Approximate values from a learned model for known or invented materials

crystal & symmetry & functional & RI at 589 nm (along c) \\
\hline
Li₂KAcF₆ & I4/m, No. 87 & ML-r²SCAN+U shifted to the HSE06 gap & 1.47 \\
La₃MnS₆ & Cmc2₁, No. 36 & ML-r²SCAN shifted to the HSE06 gap & 2.35 \\
CrGeTiO6 & P-6 & ML-r²SCAN+U shifted to the HSE06 gap & 2.85 \\
NaH₃F₄ & R3̄c, No. 167 & ML-r²SCAN shifted to the HSE06 gap & 1.30 \\